ML-r2SCAN gives Cu2V2O7 [C2/c] an average linear thermal expansion coefficient at 300 K of 3 ppm/°C. ML-r²SCAN+rVV10, quasi-harmonic to first order gives Ti2InO [#194] a direction-averaged linear expansion coefficient αL(300 K) computed with the r2SCAN functional of 10 ppm/°C. ML-r²SCAN, quasi-harmonic to first order predicts that Ca7Zr3Nb9Cu6B2 [#5] has a direction-averaged linear expansion coefficient αL(300 K) computed with the r2SCAN functional of 10 ppm/°C. ML-r2SCAN predicts that Fe2MnSi [Fm-3m] has an average linear thermal expansion coefficient at 300 K of 9 ppm/°C. ML-r²SCAN, quasi-harmonic to first order gives Sc2CoGa [P6/mmm] a direction-averaged linear expansion coefficient αL(300 K) computed with the r2SCAN functional of 12 ppm/°C. ML-r²SCAN, quasi-harmonic to first order gives InMo4WC2 [#187] a direction-averaged linear expansion coefficient αL(300 K) computed with the r2SCAN functional of 7 ppm/°C. ML-r²SCAN, quasi-harmonic to first order predicts that Ag2Sn2Se3 [#198] has a direction-averaged linear expansion coefficient αL(300 K) computed with the r2SCAN functional of 21 ppm/°C. ML-r²SCAN, quasi-harmonic to first order gives PrNbO4 [#12] a direction-averaged linear expansion coefficient αL(300 K) computed with the r2SCAN functional of 4 ppm/°C. ML-r2SCAN gives Al3N2 [#127] an average linear thermal expansion coefficient at 300 K of 7 ppm/°C. ML-r²SCAN, quasi-harmonic to first order gives Li4CuZn2 [#166] a direction-averaged linear expansion coefficient αL(300 K) computed with the r2SCAN functional of 30 ppm/°C. ML-r²SCAN, quasi-harmonic to first order gives Ti4V4N7 [#139] a direction-averaged linear expansion coefficient αL(300 K) computed with the r2SCAN functional of 7 ppm/°C. ML-r²SCAN, quasi-harmonic to first order gives CuNiTa4O12 [#5] a direction-averaged linear expansion coefficient αL(300 K) computed with the r2SCAN functional of 5 ppm/°C. ML-r²SCAN+U gives Lu2O2(O2) [#12] an average linear thermal expansion coefficient at 300 K of 6 ppm/°C. ML-r²SCAN, quasi-harmonic to first order gives Ta3PtC2 [#63] a direction-averaged linear expansion coefficient αL(300 K) computed with the r2SCAN functional of 6 ppm/°C. ML-r2SCAN predicts that Ba2CaO3 [#5] has an average linear thermal expansion coefficient at 300 K of 15 ppm/°C. ML-r²SCAN, quasi-harmonic to first order predicts that Ta2Cr2C3 [#12] has a direction-averaged linear expansion coefficient αL(300 K) computed with the r2SCAN functional of 5 ppm/°C. ML-r²SCAN, quasi-harmonic to first order gives Cu3AlO6 [#164] a direction-averaged linear expansion coefficient αL(300 K) computed with the r2SCAN functional of 7 ppm/°C. ML-r²SCAN, quasi-harmonic to first order predicts that Ti21Sn12GeMo9 [F-43m] has a direction-averaged linear expansion coefficient αL(300 K) computed with the r2SCAN functional of 8 ppm/°C. ML-r²SCAN, quasi-harmonic to first order predicts that ordered Ba1.5Ca0.5Hf0.75Zr0.25S4 [#1] has a direction-averaged linear expansion coefficient αL(300 K) computed with the r2SCAN functional of 12 ppm/°C. ML-r2SCAN predicts that ordered Mg2BeTe0.125Se2.625S0.25 [#100] has an average linear thermal expansion coefficient at 300 K of 6 ppm/°C. ML-r²SCAN, quasi-harmonic to first order predicts that Ca2Ta2O7 [#4] has a direction-averaged linear expansion coefficient αL(300 K) computed with the r2SCAN functional of 9 ppm/°C. ML-r²SCAN, quasi-harmonic to first order gives Ni16GaSn15O48 [#146] a direction-averaged linear expansion coefficient αL(300 K) computed with the r2SCAN functional of 7 ppm/°C. ML-r2SCAN gives Nb2Bi [#139] an average linear thermal expansion coefficient at 300 K of 10 ppm/°C. ML-r2SCAN gives C16H26Co2O4P2 [#2] an average linear thermal expansion coefficient at 300 K of 23 ppm/°C. ML-r²SCAN, quasi-harmonic to first order gives Rh7Ga2 [#162] a direction-averaged linear expansion coefficient αL(300 K) computed with the r2SCAN functional of 10 ppm/°C. ML-r²SCAN, quasi-harmonic to first order gives Y2Cu3Si5 [#72] a direction-averaged linear expansion coefficient αL(300 K) computed with the r2SCAN functional of 13 ppm/°C. ML-r²SCAN, quasi-harmonic to first order predicts that LaYZn3AgSn2 [Cmmm] has a direction-averaged linear expansion coefficient αL(300 K) computed with the r2SCAN functional of 16 ppm/°C. ML-r2SCAN predicts that SrZnSbAs [#139] has an average linear thermal expansion coefficient at 300 K of 19 ppm/°C. ML-r2SCAN predicts that Nb5As6 [#193] has an average linear thermal expansion coefficient at 300 K of 9 ppm/°C. ML-r2SCAN gives NaGaOS [#63] an average linear thermal expansion coefficient at 300 K of 20 ppm/°C. ML-r²SCAN, quasi-harmonic to first order gives Ca5Zr4Ti6Si3Ge2 [P63/mmc] a direction-averaged linear expansion coefficient αL(300 K) computed with the r2SCAN functional of 10 ppm/°C. ML-r2SCAN gives La2YSc2InTe9 [#12] an average linear thermal expansion coefficient at 300 K of 12 ppm/°C.